# Values estimated by a neural network for possibly hypothetical materials (not simulated directly)

ML-DFT-r2SCAN gives BaLaTi₂SnNO₆ in P1 a CBM effective mass of 1.2 m₀.

ML-r²SCAN on a learned potential's paths predicts that interstitial aluminum (Alᵢ) diffusion in CaPtAl in Pnma (path: the easiest) has a diffusion barrier of 0.6 eV.

ML-r²SCAN+rVV10 gives monolayer PtSe2 on 1T-TaSe2 an energy per unit area to separate the interface into unrelaxed slabs of 0.3 J m⁻².

ML-r²SCAN+rVV10 gives C₈H₉Cl₂AsO₄ in P1̄ a hole effective mass mh* of 7 m₀.